Estimated by a model fitted to DFT

{"compound": "hexagonal Nb₂AlC(0001)/monoclinic Co₂Al₉(101)", "method": "surrogate r2SCAN+rVV10", "work of separation [J/m²]": 4.4}
{"compound": "orthorhombic Pd₃S(111)/hexagonal MoP(101̄1)", "method": "surrogate r2SCAN+rVV10", "work of separation [J/m²]": 3.2}
{"compound": "trigonal TiTe₂(0001)/orthorhombic Y₄C₅(110)", "method": "surrogate r2SCAN+rVV10", "work of separation [J/m²]": 1.2}
{"compound": "Cu(111) on OsO2(101) (rutile structure)", "method": "surrogate r2SCAN+rVV10", "remark": "this method has passed no lab check, and failed one on pairs that react", "work of separation [J/m²]": 1.8}
{"compound": "Pm-3m LiTl(111) on Pm-3m NdB6(111)", "method": "surrogate r2SCAN+rVV10", "work of separation [J/m²]": 1.3}
{"compound": "tetragonal TiAlN₂(001) [rock salt (100)]/rhombohedral PtCoO₂(0001)", "method": "surrogate r2SCAN+rVV10", "work of separation [J/m²]": 5}
{"compound": "tetragonal NbAs(103)/tetragonal TaAs(001)", "method": "surrogate r2SCAN+rVV10", "work of separation [J/m²]": 3.6}
{"compound": "tetragonal Ti₅Te₄(100)/cubic Rb₂PbCl₆(110)", "method": "surrogate r2SCAN+rVV10", "remark": "this method failed a lab check: work of separation", "work of separation [J/m²]": 1.4}
{"compound": "cubic LaMg₃(100)/cubic Cs₂TeBr₆(100)", "method": "surrogate r2SCAN+rVV10", "remark": "this method failed a lab check: work of separation", "work of separation [J/m²]": 1.1}
{"compound": "Ba(110)–YAlO₃(001) interface", "method": "surrogate r2SCAN+rVV10", "remark": "this method failed a lab check: a work of adhesion's change between two substrates", "work of separation [J/m²]": 0.9}
{"compound": "cubic Ti₂C(111)/4H SiC(0001)B", "method": "surrogate r2SCAN+rVV10", "remark": "this method failed a lab check: work of separation", "work of separation [J/m²]": 6.6}
{"compound": "Cmcm ZrSi(010) on C2/m NbSb2(20-1)", "method": "surrogate r2SCAN+rVV10", "work of separation [J/m²]": 1.7}